Estimates, from a fitted model

For each compound: ML-estimated thermal conductivity λ [W/(m K)]; ML-estimated Debye temperature Θ_D [kelvin]
Sc0.92Yb1.08Si2O7: 4.75, 550
AgSbI3Br: 0.240, 110
Ba2Ni7P4 (Pmn21): 15.6, 330
InMn2Bi2: 5.9, 150
PBrO: 2.93, 170
RbMgPb: 1.28, 150
Li2SnTe3: 1.81, 160
SrGa2GeSe6: 0.70, 220
GeC: 536, 740
Ba0.89Hg0.11Te: 1.10, 160
CeRh4P12: 9.9, 510
LiY0.99Fe0.01F4: 5.4, 430
CrIO: 5.8, 240
Y2SrTe4: 1.31, 200
LiNdTe2: 1.37, 200
Yb3Er5O12 (Ia-3d): 4.35, 390
Na2As2Se3O15: 3.35, 360
RbScBi (P4/nmm): 1.89, 160
Sb3O4Br: 1.50, 210
ZnSnP0.4As1.6: 2.65, 290
DyP2H13: 2.70, 300
KMgAs0.2Bi0.8: 2.40, 220
Ti5Ni2I2O17: 1.70, 460
TlZn2BiTe5: 0.56, 150
BeAs2Br2: 2.39, 180
Zr0.92Ti0.08C0.87: 25.0, 680
Cu3NbS3.57Se0.43: 2.91, 290
LaCo0.95Fe0.05O2.992: 4.41, 410
YbGeSe3: 1.49, 190
LiAg9S5: 0.320, 160
SbAuTe2: 8.8, 160
SrMg2Bi2: 3.82, 230